Estimates for ideal, clean interfaces

1. MnSe(100) [Fm-3m]/Bi2Te2Se(0001) [R-3m] interface: ML-estimated r2SCAN+rVV10 work of separation W_sep 0.4 J m⁻²
2. Ru5Si3(010) [Pbam]/TiN(100) [Fm-3m] interface: ML-estimated r2SCAN+rVV10 work of separation W_sep 2.3 J m⁻²
3. Pm-3m BaMoO3(110) on P63/mmc SrIn2P2(10-10): ML-estimated r2SCAN+rVV10 (remark: this method failed a lab check: work of separation) work of separation W_sep 0.8 J m⁻²
4. Pnma Fe3C(110) on P-3m1 CaMg2Sb2(0001): ML-estimated r2SCAN+rVV10 (remark: this method failed a lab check: work of separation) work of separation W_sep 1.6 J m⁻²
5. YIr2(100) [Fd-3m]/YPt3(110) [Pm-3m] interface: ML-estimated r2SCAN+rVV10 work of separation W_sep 4.1 J m⁻²
6. Sr3Ti2O7(001) [I4/mmm]/AgScSe2(10-10) [P-3m1] interface: ML-estimated r2SCAN+rVV10 work of separation W_sep 0.4 J m⁻²
7. Na(110) [Im-3m]/CaMg2Bi2(10-11) [P-3m1] interface: ML-estimated r2SCAN+rVV10 (remark: this method failed a lab check: work of separation) work of separation W_sep 0.4 J m⁻²
8. FeNi3(111) [Pm-3m]/AlF3(0001) [R-3c] interface: ML-estimated r2SCAN+rVV10 (remark: this method failed a lab check: work of separation) work of separation W_sep 0.6 J m⁻²
9. PrPt2(100) [Fd-3m]/Sr2Si(001) [Pnma] interface: ML-estimated r2SCAN+rVV10 (remark: this method failed a lab check: work of separation) work of separation W_sep 2 J m⁻²
10. B-ended Mo2B(001) (CuAl2 structure) with a RuAl(110) overlayer: ML-estimated r2SCAN+rVV10 (remark: this method has passed no lab check, and failed one on pairs that react) work of separation W_sep 4.5 J m⁻²
11. Na(111) [Im-3m]/RbAgO(101) [I4/mmm] interface: ML-estimated r2SCAN+rVV10 (remark: this method failed a lab check: work of separation) work of separation W_sep 0.7 J m⁻²
12. P63/mmc Pm(0001) on C2/m Pt3Si(10-1): ML-estimated r2SCAN+rVV10 work of separation W_sep 3.8 J m⁻²
13. Tl2PtCl6(111) [Fm-3m]/BaZnO2(10-10) [P3121] interface: ML-estimated r2SCAN+rVV10 work of separation W_sep 0.6 J m⁻²
14. Pm-3m FeNi3(110) on P63/mmc Zn(0001): ML-estimated r2SCAN+rVV10 work of separation W_sep 3.4 J m⁻²
15. I41/amd ScVO4(100) on P42/mnm NiF2(110): ML-estimated r2SCAN+rVV10 work of separation W_sep 1.1 J m⁻²
16. NbPd3(101) [I4/mmm]/SnO2(100) [P42/mnm] interface: ML-estimated r2SCAN+rVV10 (remark: this method failed a lab check: work of separation) work of separation W_sep 3.5 J m⁻²
17. I41/amd ScPO4(110) on Fdd2 PtF4(100): ML-estimated r2SCAN+rVV10 work of separation W_sep 0.8 J m⁻²
18. Ti2N(110) [P42/mnm]/CoB(210) [Pnma] interface: ML-estimated r2SCAN+rVV10 work of separation W_sep 4.5 J m⁻²
19. Pm-3m TmIn3(100) on Fm-3m Cu(100): ML-estimated r2SCAN+rVV10 work of separation W_sep 2.5 J m⁻²
20. Hf3AlN(021) [Cmcm]/HfZrO4(001) [P21] [ferroelectric hafnia (100)] interface: ML-estimated r2SCAN+rVV10 (remark: this method failed a lab check: work of separation) work of separation W_sep 2.4 J m⁻²
21. ZrSiSe(001) [P4/nmm]/Re(0001) [P63/mmc] interface: ML-estimated r2SCAN+rVV10 work of separation W_sep 1.6 J m⁻²
22. Ba2BiSbO6(01-12) [R-3]/Cu2ZnGeTe4(001) [I-4] interface: ML-estimated r2SCAN+rVV10 work of separation W_sep 1 J m⁻²
23. Rb2S(110) [Fm-3m]/YAlO3(001) [Pnma] interface: ML-estimated r2SCAN+rVV10 work of separation W_sep 0.8 J m⁻²
24. TaAs(001) [I41md]/V3Sb(111) [Pm-3n] interface: ML-estimated r2SCAN+rVV10 work of separation W_sep 3.8 J m⁻²
25. Ag(100) [Fm-3m]/LuNiSb(100) [F-43m] interface: ML-estimated r2SCAN+rVV10 (remark: this method failed a lab check: work of separation) work of separation W_sep 1.8 J m⁻²
26. TbTe(100) [Fm-3m]/TiSi2(001) [Cmcm] interface: ML-estimated r2SCAN+rVV10 work of separation W_sep 1.2 J m⁻²
27. Ca2SnO4(010) [Pbam]/AgCuS(010) [Cmcm] interface: ML-estimated r2SCAN+rVV10 work of separation W_sep 0.8 J m⁻²
28. P-6m2 WC(10-10) on Pm-3m TbHg(111): ML-estimated r2SCAN+rVV10 work of separation W_sep 3.4 J m⁻²
29. P4/mbm Nb3Si2(100) on R-3c LaCuO3(01-12): ML-estimated r2SCAN+rVV10 work of separation W_sep 5.7 J m⁻²
30. ZrPtGe(100) [Pnma]/ZrW2(100) [Fd-3m] interface: ML-estimated r2SCAN+rVV10 work of separation W_sep 4.2 J m⁻²
31. TaNi3(010) [Pmmn]/LaGa2(10-12) [P6/mmm] interface: ML-estimated r2SCAN+rVV10 work of separation W_sep 3.8 J m⁻²
32. KH(100) [Fm-3m]/DyNiSb(100) [F-43m] interface: ML-estimated r2SCAN+rVV10 work of separation W_sep 0.9 J m⁻²